Estimated by a model fitted to DFT

When F on C's site next to a vacancy of Si in 3C-SiC is calculated with ML-HSE06, the binding energy (positive if they attract) (F_C(+2) + v_Si(0) → F_C–v_Si(+2)) is 3.7 eV.